Surrogate-model predictions

tungsten disilicide (001)/nickel ditelluride (0001) by ML-predicted r²SCAN+rVV10 → work of separation 1.19 J/m²
Pm-3m Ni3Si(100) on P63/mmc Os(10-10) by ML-predicted r²SCAN+rVV10 → work of separation 5.57 J/m²
hexagonal cadmium selenide (0001)B/magnesium tetraboride (100) by ML-predicted r²SCAN+rVV10 → work of separation 1.04 J/m²
IrGe (101)/scandium vanadate (101) by ML-predicted r²SCAN+rVV10 (remark: this method failed a lab check: work of separation) → work of separation 0.72 J/m²
erbium (0001)/sodium (111) by ML-predicted r²SCAN+rVV10 → work of separation 1 J/m²
tantalum disulfide (0001)/barium calcium tungstate (101) by ML-predicted r²SCAN+rVV10 (remark: this method failed a lab check: work of separation) → work of separation 0.71 J/m²
Pn-3m SiC2N4(100) on Fm-3m NaCl(110) by ML-predicted r²SCAN+rVV10 → work of separation 0.41 J/m²
P63/mmc Mo2GaC(10-12) on P-3m1 HfTe2(0001) by ML-predicted r²SCAN+rVV10 → work of separation 1.18 J/m²
I4/mcm Zr2Si(001) on P21/m Nb2Se3(10-1) by ML-predicted r²SCAN+rVV10 → work of separation 2.39 J/m²
Pt3Te4 (0001)/KHoS2 (0001) by ML-predicted r²SCAN+rVV10 (remark: this method failed a lab check: work of separation) → work of separation 0.32 J/m²
sodium hydride (100)/BaMg2Sb2 (0001) by ML-predicted r²SCAN+rVV10 → work of separation 0.55 J/m²
P63/mmc Hf(0001) on P213 PdGa(110) by ML-predicted r²SCAN+rVV10 → work of separation 3.6 J/m²
Pa-3 CuS2(100) on Pm-3n Nb3Au(100) by ML-predicted r²SCAN+rVV10 → work of separation 3.85 J/m²
Nb4O5 (201)/AuSn4 (001) by ML-predicted r²SCAN+rVV10 → work of separation 1.15 J/m²
Im-3m Ta(100) on R-3m TlBiTe2(0001) by ML-predicted r²SCAN+rVV10 (remark: this method failed a lab check: work of separation) → work of separation 2.12 J/m²
Ni(111) on CeO2(111) (fluorite structure) by ML-predicted r²SCAN+rVV10 (remark: this method failed a lab check: a work of adhesion's change between two substrates) → work of separation 1.87 J/m²
Ccce AuSn4(010) on Immm V3B4(001) by ML-predicted r²SCAN+rVV10 → work of separation 3.1 J/m²
ruthenium aluminide (110)/palladium silicide (0001) (Fe2P type) stack by ML-predicted r²SCAN+rVV10 (remark: this method has passed no lab check, and failed one on pairs that react) → work of separation 3.55 J/m²
cadmium tin arsenide (101)/cubic gallium nitride (110) by ML-predicted r²SCAN+rVV10 → work of separation 0.73 J/m²
Nb4N5 (100)/tantalum arsenide (101) by ML-predicted r²SCAN+rVV10 → work of separation 2.05 J/m²
Cu2SnTe3 (010)/titanium carbide (100) by ML-predicted r²SCAN+rVV10 → work of separation 1.06 J/m²
CuPd (110)/Si-terminated ruthenium monosilicide (111) (caesium chloride type) stack by ML-predicted r²SCAN+rVV10 (remark: this method has passed no lab check, and failed one on pairs that react) → work of separation 3.69 J/m²
I4/mcm Ta5Si3(101) on Pm-3m PrMg(111) by ML-predicted r²SCAN+rVV10 → work of separation 2.92 J/m²
Pd13Te3 (111)/ZrMo2 (111) by ML-predicted r²SCAN+rVV10 → work of separation 4.98 J/m²
zirconium (0001)/Sr-terminated strontium stannate (010) (orthorhombic perovskite type) stack by ML-predicted r²SCAN+rVV10 (remark: this method failed a lab check: a work of adhesion's change between two substrates) → work of separation 1.89 J/m²
nickel (100)/tantalum diboride (10-11) by ML-predicted r²SCAN+rVV10 → work of separation 4.13 J/m²
zinc hexafluorostannate (01-12)/barium orthoplumbate (110) by ML-predicted r²SCAN+rVV10 → work of separation 0.98 J/m²
P-62m TaN(10-10) on Fm-3m HoS(100) by ML-predicted r²SCAN+rVV10 → work of separation 2.47 J/m²
potassium (110)/TmTl (100) by ML-predicted r²SCAN+rVV10 → work of separation 0.97 J/m²
strontium bismuth tantalate (100)/silver bromide (100) by ML-predicted r²SCAN+rVV10 → work of separation 0.69 J/m²
tantalum nitride (10-10) [P-6m2]/lithium sulfide (110) by ML-predicted r²SCAN+rVV10 (remark: this method failed a lab check: work of separation) → work of separation 0.66 J/m²
dihafnium silicide (101)/titanium disilicide (001) [Fddd] by ML-predicted r²SCAN+rVV10 → work of separation 3.27 J/m²